Source of all values: a machine-learned model estimating the named method's output, not calculations or measurements. Some random noise has been added.

Method: ML-estimated HSE06; property: binding energy (positive if they attract) (between neutral defects); structure: F on O's site next to interstitial S in bixbyite In2O3 (Ia-3); value: 2.0 eV.
For a system consisting of In at a site normally held by Si at the interface between Al$_{2}$Hf$_{2}$O$_{7}$ and Si(001) (remark: an idealized interface; a learned potential made the glass), the ML-estimated r2SCAN segregation energy (dopant energy at the best interface site minus that inside the semiconductor) is about -0.37 eV.
Entry for the interface between Fe(110) and O-ended PdCoO$_{2}$(0001) (delafossite type) containing 2.9e14 N atoms per square centimetre (remark: not checked against measurements): ML-estimated r2SCAN relaxed adhesion energy (work per area to split the interface, minimized over which surface keeps the impurity) = about 2.8 J/m2.
Density functional theory with ML-estimated r2SCAN puts the dopant segregation energy for a single N atom replacing Ge at the Ni$_{2}$Si/Ge(001) interface (remark: an idealized interface) at -1.48 eV.
With ML-estimated r2SCAN, the interface segregation energy for Zn at an interstitial site at the interface between Mg$_{0.8}$Al$_{0.2}$O$_{1.1}$ and Si(001) (remark: an idealized interface; a learned potential made the glass) is about -0.1 eV.
As for Mg(0001)/Mo$_{2}$C(111) (ζ-Fe2N type) with 0.92 ML of Cl between film and substrate (remark: not checked against measurements), the relaxed interfacial work of separation with ML-estimated r2SCAN comes out at about 0.8 J/m2.
The pairing energy for neutral pair from neutral constituents (> 0 is attractive) obtained with ML-estimated HSE06 for a silver–nitrogen defect pair (Ag$_{\mathrm{Si}}$–N$_{\mathrm{Si}}$) in elemental silicon-I is 2.17 eV.
Evaluating the segregation energy (minimum dopant energy over interface sites minus its energy within the semiconductor) for the Be_Si substitutional defect in the interfacial region of PdCu$_{3}$/SiGe(110) (remark: an idealized interface) with ML-estimated r2SCAN gives -1.4 eV.
Modelling a single Mg atom replacing Ge at the Ge(111) face beneath a layer of Ag (remark: an idealized interface) with ML-estimated r2SCAN, one finds that the segregation energy (energy change on moving the dopant from inside the semiconductor to its most stable interface site) is about -0.99 eV.
The value we adopt for the ML-estimated r2SCAN+rVV10 relaxed separation work (lower of the values for leaving the impurity on the film or on the substrate) of Pb(001) on Si-ended Mo$_{3}$Si(110) (A15 type) with 8.4e14 atoms/cm² of B where the two meet (remark: this method has passed no lab check, and failed one on pairs that react) is 1.3 J/m2.
Using ML-estimated r2SCAN, we find that the bulk-to-interface transfer energy (dopant energy at the best interface site minus that in the semiconductor) for the Mn interstitial at an interface site in the Ru/Si(110) stack (remark: an idealized interface) is -3.1 eV.
For reference, the ML-estimated HSE06 pairing energy (positive if bound) for neutral defects for a Cl_O-Cl_i pair in rutile (TiO2) is 1.7 eV.
Density functional theory with ML-estimated r2SCAN+rVV10 puts the work of separation for the Sn(100)/Ti-ended Ti$_{5}$Si$_{3}$(0001) (Mn5Si3 type) boundary decorated with a sheet density of 1.3e15 F atoms per cm² (remark: this method has passed no lab check, and failed one on pairs that react) at about 0.3 J/m2.
Evaluating the interfacial work of separation (both surfaces relaxed, impurity retained by the one that binds it more strongly) for Mo(110) on Sr-ended SrZrO$_{3}$(101) (orthorhombic perovskite type) with 0.89 ML of Si between them (remark: not checked against measurements) with ML-estimated r2SCAN gives 0.7 J/m2.
In the case of a defect pair of the copper interstitial and a bismuth-on-nitrogen substitution (Cu_i–Bi_N) in zinc-blende boron nitride, the binding energy (positive if they attract) (between neutral defects) from ML-estimated HSE06 is about -0.2 eV.
ML-estimated r2SCAN puts the impurity-modified work of separation for Ca(111)/Sc$_{2}$O$_{3}$(110) (bixbyite type) with 1.2e15 atoms/cm² of B between film and substrate (remark: not checked against measurements) at 0.9 J/m2.
If ML-estimated HSE06 is used for a complex of nitrogen at an interstitial site and bromine on a lattice site in diamond-cubic Ge (Fd-3m, #227), the resulting binding energy Eb (neutral defects, positive = bound) is 1.7 eV.
